## ScNi4P3(1 1 3) in P4/mmm
ML-DFT (r2SCAN) results
surface energy σ: 1.20 J/m²

## MgAg2Au3 in Cmmm, (021) surface
ML-DFT (r2SCAN) results
work function Φ: 4.42 eV